Estimated by a model fitted to DFT

Calculations on a film of cubic CsF(110) on tetragonal CuGaTe2(110) with surrogate r2SCAN+rVV10 yield a separation work of 0.6 J/m^2.